Output of a DFT surrogate for known or invented materials

Calculations on Ni₅Mn₂Ge (Pbam) with ML-r2SCAN, quasi-harmonic to first order yield an αV/3 at 300 K (r2SCAN) of 12.0 ppm/K.
Calculations on CuLa₃N₃ (P4/mmm) with ML-r2SCAN+rVV10 yield a modulus of rigidity of 66 GPa.
Calculations on NiCa₃As₂ (Fdd2) with ML-HSE06 yield a predicted Eg of 0.82 eV.
With ML-r²SCAN, we obtain for Sr7PbN7OF16 (R3) (remark: without LO-TO splitting) an ω_max(Γ) of 2051 cm-1.
Calculations on InYN₂ (Cmcm) with ML-r²SCAN yield a predicted Eg of 1.22 eV.
Calculations on amorphous Hf35La34Nb16Ti15 oxide with ML-r2SCAN+rVV10 (remark: a learned potential made the glass) yield a gravimetric density of 6.73 g/cm³.
With ML-r2SCAN, quasi-harmonic to first order, we obtain for LuOs2Si2 (I4/mmm) an αV/3 at 300 K (r2SCAN) of 6.4 ppm/K.
Calculations on NiWScSi₃ (I4/mmm) with ML-r²SCAN yield a B0 of 174 GPa.
Calculations on Zn₄PS₂Cl (I-42m) with ML-r²SCAN yield a B0 of 63 GPa.
With ML-r2SCAN+rVV10, we obtain for P63/mmc Mg(0001) on Fm-3m ThO2(111) (remark: this method failed a lab check) a work of interfacial separation of 0.60 J m⁻².
Calculations on P41212 SiO2(100) on P-31m Li2ZrF6(10-10), fit 2 with ML-r2SCAN+rVV10 with HSE06 band edges yield a hole barrier from SiO₂ into Li₂ZrF₆ of 2.17 eV.
With ML-HSE06 + spin-orbit coupling, we obtain for a CdS₁₋ₓTeₓ (x = 0.25)/ZnₓCd₁₋ₓTe (x = 0.5) heterostructure on ZnS₀.₂₅Te₀.₇₅(001) (remark: this method failed a lab check) an electron barrier from CdS₀.₇₅Te₀.₂₅ into Zn₀.₅Cd₀.₅Te of 0.97 eV.